Estimated by a model fitted to DFT

{"formula": "tetragonal Y2BiO2(001)/tetragonal Ca2ZnN2(001) interface", "xc": "surrogate r2SCAN+rVV10", "remark": "this method failed a lab check: work of separation", "work of separation [J/m²]": 1.2}
{"formula": "wurtzite CuI(11-20)/tetragonal ZnP2(001) interface", "xc": "surrogate r2SCAN+rVV10", "work of separation [J/m²]": 0.81}
{"formula": "antiperovskite Ti3AlC(100)/delafossite PtCoO2(0001) interface", "xc": "surrogate r2SCAN+rVV10", "work of separation [J/m²]": 6.38}
{"formula": "orthorhombic YGe3(010)/trigonal Sm2O2S(0001) interface", "xc": "surrogate r2SCAN+rVV10", "remark": "this method failed a lab check: work of separation", "work of separation [J/m²]": 1.56}
{"formula": "Cu3Au-type HfIr3(100)/tetragonal AgLaOS(001) interface", "xc": "surrogate r2SCAN+rVV10", "remark": "this method failed a lab check: work of separation", "work of separation [J/m²]": 2.6}
{"formula": "Zn(0001) on Mo-ended MoB2(0001) (rhombohedral MoB2 structure)", "xc": "surrogate r2SCAN+rVV10", "remark": "this method has passed no lab check, and failed one on pairs that react", "work of separation [J/m²]": 3.31}
{"formula": "Zr(0001) on WO3(−101) (monoclinic tungsten trioxide structure)", "xc": "surrogate r2SCAN+rVV10", "remark": "this method failed a lab check: a work of adhesion's change between two substrates", "work of separation [J/m²]": 2.59}
{"formula": "cubic Laves phase ScNi2(111)/face-centered cubic Pt(111) interface", "xc": "surrogate r2SCAN+rVV10", "work of separation [J/m²]": 5.37}
{"formula": "I4/m Zr5Te4(100) on Pm-3m YbIn(100)", "xc": "surrogate r2SCAN+rVV10", "work of separation [J/m²]": 1.33}
{"formula": "cubic Ir(111)/cubic HfC(100) interface", "xc": "surrogate r2SCAN+rVV10", "work of separation [J/m²]": 3.62}
{"formula": "cubic RbBr(100)/orthorhombic Ca2Sn(100) interface", "xc": "surrogate r2SCAN+rVV10", "work of separation [J/m²]": 0.6}
{"formula": "cubic ScSe(100)/orthorhombic perovskite GdGaO3(001) interface", "xc": "surrogate r2SCAN+rVV10", "remark": "this method failed a lab check: work of separation", "work of separation [J/m²]": 1.63}
{"formula": "Cu3Au-type NbIr3(110)/cubic ScPt3(100) interface", "xc": "surrogate r2SCAN+rVV10", "work of separation [J/m²]": 5.08}
{"formula": "hexagonal Mg(10-11)/hexagonal Pd2Ge(11-21) interface", "xc": "surrogate r2SCAN+rVV10", "work of separation [J/m²]": 2.32}
{"formula": "hexagonal LaGa2(10-11)/rhombohedral Bi2Te2Se(0001) interface", "xc": "surrogate r2SCAN+rVV10", "remark": "this method failed a lab check: work of separation", "work of separation [J/m²]": 0.67}
{"formula": "P42/mnm MoO2(100) on R-3 CaSnO3(01-12)", "xc": "surrogate r2SCAN+rVV10", "remark": "this method failed a lab check: work of separation", "work of separation [J/m²]": 1.02}
{"formula": "cubic LiCl(100)/hexagonal MgTe(10-10) interface", "xc": "surrogate r2SCAN+rVV10", "work of separation [J/m²]": 0.32}
{"formula": "Cmcm La3TaO7(110) on P63/mmc InSe(0001)", "xc": "surrogate r2SCAN+rVV10", "work of separation [J/m²]": 0.33}
{"formula": "bcc Cs(110)/cubic Laves phase YPt2(110) interface", "xc": "surrogate r2SCAN+rVV10", "work of separation [J/m²]": 0.82}
{"formula": "tetragonal Hf3Si2(110)/face-centered cubic Pt(111) interface", "xc": "surrogate r2SCAN+rVV10", "work of separation [J/m²]": 6.26}
{"formula": "orthorhombic Hf3AlN(001)/hexagonal Tb(10-10) interface", "xc": "surrogate r2SCAN+rVV10", "work of separation [J/m²]": 2.78}
{"formula": "rhombohedral NaN3(01-12)/monoclinic Ag2ZnSiO4(010) interface", "xc": "surrogate r2SCAN+rVV10", "work of separation [J/m²]": 0.82}
{"formula": "cubic Laves phase LuIr2(100)/cubic SrO(100) interface", "xc": "surrogate r2SCAN+rVV10", "remark": "this method failed a lab check: work of separation", "work of separation [J/m²]": 1.87}
{"formula": "thortveitite-type Sc2Si2O7(110) with a Zr(0001) overlayer", "xc": "surrogate r2SCAN+rVV10", "remark": "this method failed a lab check: a work of adhesion's change between two substrates", "work of separation [J/m²]": 1.62}